BaH4As2O4 (Ccce, orthorhombic) by ML-r2SCAN+rVV10 and r2SCAN -> highest polar LO phonon frequency 2680 cm-1
C6F14N2O9 (P-1, triclinic) by ML-r2SCAN with spin–orbit coupling -> spin splitting of the valence band 0.00 meV
CaInGe (calcium indium germanide) (C2/m, monoclinic) by ML-r2SCAN -> σ_abs/V for a small spherical nanoparticle in water at λ = 700–1350 nm 3.75 μm²/μm³
Mo2MnSe2S4 (R3m, rhombohedral) by ML-r2SCAN+rVV10 -> ρ 5.22 g cm⁻³